Na6Si6GeB9 (C2/m); ML-r2SCAN; effective hole mass: 0.7 mₑ
Si12H44Cl6Ta6O4 (No. 2); ML-r2SCAN+rVV10; effective hole mass: 10 mₑ
Li2Al2SiGe3As2P6 (P-1); ML-HSE06 with spin-orbit coupling where it matters, averaged at 300 K, over all directions; ⟨m_h*⟩ (HSE06): 0.6 mₑ
CaIr4In2Ge4 (I-42m); ML-r2SCAN; effective hole mass: 0.3 mₑ
YPdLaSe3 (No. 63); ML-r2SCAN; effective hole mass: 0.7 mₑ
calcium metaborate (CaB2O4) (No. 15); ML-r2SCAN; effective hole mass: 4 mₑ
Ba6Zr21MnGeO51 (F222); ML-r2SCAN+rVV10; effective hole mass: 30 mₑ
C15H15N3OS (P-1); ML-r2SCAN+rVV10; effective hole mass: 9 mₑ
RbSrBr2Cl (No. 63); ML-r2SCAN+rVV10; effective hole mass: 3 mₑ
Zn2Ti3O8 (R32); ML-r2SCAN; effective hole mass: 2.6 mₑ
PbAs2O4 (P21/c); ML-r2SCAN; effective hole mass: 2.3 mₑ
C20H18 (No. 5); ML-r2SCAN, averaged at 300 K, over all directions; direction-averaged hole mass: 5 mₑ
Sr2TiSnO6 (No. 99); ML-r2SCAN, averaged at 300 K, over all directions; direction-averaged hole mass: 1.7 mₑ
ordered Cs1.5K0.5CeS3 (No. 12); ML-r2SCAN+rVV10; effective hole mass: 3.0 mₑ
Mg3In2S6 (No. 215); ML-r2SCAN+rVV10; effective hole mass: 1.9 mₑ
Ca2TcO4 (I4/mmm); ML-r2SCAN; effective hole mass: 1.6 mₑ
SrTe3O7 (P21/c); ML-r2SCAN, without spin-orbit coupling, averaged at 300 K, over all directions; direction-averaged hole mass: 5 mₑ
Tl2CuBr4 (No. 123); ML-r2SCAN+U+rVV10; effective hole mass: 1.3 mₑ
Rb3Hg2F7 (No. 139); ML-r2SCAN; effective hole mass: 1.5 mₑ
KLuBeS3 (No. 63); ML-r2SCAN; effective hole mass: 0.8 mₑ
TlGa3O8 (No. 12); ML-r2SCAN+U; effective hole mass: 3.0 mₑ
Ca3IrO6 (No. 14); ML-r2SCAN; effective hole mass: 4 mₑ
o-MgB12C2; ML-r2SCAN+rVV10; effective hole mass: 0.8 mₑ
Sr3CaMn3TiO12 (Pma2); ML-r2SCAN+U; effective hole mass: 1.7 mₑ
Fe6As4O15 (P-1); ML-r2SCAN; effective hole mass: 23 mₑ
CoScV2O6 (R3); ML-r2SCAN+U; effective hole mass: 9 mₑ
Ca4Mg2ZnSi2WO14 (No. 142); ML-r2SCAN; effective hole mass: 6 mₑ
Sr11(CN2)2N6 (P42/mnm); ML-r2SCAN; effective hole mass: 5 mₑ
Ti3GeO7 (No. 11); ML-r2SCAN+U; effective hole mass: 3 mₑ
KPbPaS4 (No. 74); ML-r2SCAN+rVV10; effective hole mass: 1.1 mₑ
MgTiPd4O12 (No. 5); ML-r2SCAN+U; effective hole mass: 6 mₑ
ZnFeSbO6 (No. 102); ML-r2SCAN+U; effective hole mass: 2.1 mₑ